Estimates for ideal, clean interfaces

1. AlGaAs₂(100) [zincblende (110)] covered by MgGeN₂(010): estimated r2SCAN+rVV10 work of separation 1.2 J/m^2
2. WC(10-10) covered by VB₂(10-11): estimated r2SCAN+rVV10 work of separation 3.8 J/m^2
3. Ibam Ti6Ge5(010) on F-43m GaP(110): estimated r2SCAN+rVV10 (remark: this method failed a lab check: work of separation) work of separation 1.65 J/m^2
4. P-3m1 Hf2N2S(0001) on 4H SiC(0001)A: estimated r2SCAN+rVV10 work of separation 4.07 J/m^2
5. Pmn21 WTe2(001) on I4/mmm Th2N2Te(101): estimated r2SCAN+rVV10 (remark: this method failed a lab check: work of separation) work of separation 0.56 J/m^2
6. P-3m1 PtSe2(0001) on P-3m1 TiTe2(0001): estimated r2SCAN+rVV10 work of separation 0.41 J/m^2
7. Ba₂PbO₄(110) covered by TiW(110) [bcc (110)]: estimated r2SCAN+rVV10 (remark: this method failed a lab check: work of separation) work of separation 3.72 J/m^2
8. wurtzite CuI(0001)B covered by Ag(111): estimated r2SCAN+rVV10 (remark: this method failed a lab check: work of separation) work of separation 0.37 J/m^2
9. ZrIr₃(100) covered by NbO(100): estimated r2SCAN+rVV10 work of separation 5.5 J/m^2
10. ScAl₃(100) covered by HfC(100): estimated r2SCAN+rVV10 work of separation 2.33 J/m^2
11. Pd(001) coating on MgF₂(101) (rutile type): estimated r2SCAN+rVV10 (remark: this method failed a lab check: a work of adhesion's change between two substrates) work of separation 0.61 J/m^2
12. ε-GaSe(0001) covered by NaTmS₂(0001): estimated r2SCAN+rVV10 work of separation 0.29 J/m^2
13. ZnAs(001) covered by Ni₂Si(100): estimated r2SCAN+rVV10 (remark: this method failed a lab check: work of separation) work of separation 2.08 J/m^2
14. F-43m ZnTe(110) on I4/mmm Ca4Bi2O(001): estimated r2SCAN+rVV10 work of separation 0.31 J/m^2
15. Pt₂Si(101) covered by Ti₃B₄(001): estimated r2SCAN+rVV10 work of separation 3.52 J/m^2
16. Y₂Ti₂O₇(100) covered by Nb₃Sn(100): estimated r2SCAN+rVV10 (remark: this method failed a lab check: work of separation) work of separation 1.68 J/m^2
17. WB₂(0001) covered by Pd₃S(111): estimated r2SCAN+rVV10 work of separation 4.37 J/m^2
18. Pm-3m LuMg(111) on P63/mmc Os(0001): estimated r2SCAN+rVV10 work of separation 3.61 J/m^2
19. R-3 Y6WO12(01-12) on F-43m Li2AgSb(110): estimated r2SCAN+rVV10 work of separation 1.14 J/m^2
20. InTe(100) covered by Pd(100): estimated r2SCAN+rVV10 work of separation 2.39 J/m^2
21. Rh(001) on LiYF4(101) (scheelite structure): estimated r2SCAN+rVV10 (remark: this method failed a lab check: a work of adhesion's change between two substrates) work of separation 0.63 J/m^2
22. Pm-3m ScPd3(111) on Fm-3m Na2Se(110): estimated r2SCAN+rVV10 (remark: this method failed a lab check: work of separation) work of separation 1.2 J/m^2
23. Tb(0001) covered by PtSe₂(0001): estimated r2SCAN+rVV10 work of separation 2.54 J/m^2
24. Sr(111) coating on Pd₂Si(0001) (Fe2P type): estimated r2SCAN+rVV10 (remark: this method has passed no lab check, and failed one on pairs that react) work of separation 2.06 J/m^2